# Neural-network predictions for real and hypothetical materials (not calculations)

diamond (001) with a Gd3Si5 overlayer was studied in ML-r2SCAN with HSE06 band edges (remark: this method failed a lab check; 4f levels left out), where its electron Schottky barrier equals 4.3 eV.
Ga2AsSb (110) with a HfMo2 overlayer was studied in ML-r2SCAN with HSE06 band edges (remark: this method failed a lab check), where its electron Schottky barrier equals 0.1 eV.
Within ML-r2SCAN with HSE06 band edges, 4H-SiC (000-1) with a WSi2 overlayer (remark: this method failed a lab check) is found to have an electron Schottky barrier of 1.5 eV.
Within ML-r2SCAN with HSE06 band edges, ZnO (0001) with a HfB2 overlayer (remark: this method failed a lab check) is found to have an electron Schottky barrier of -0.6 eV.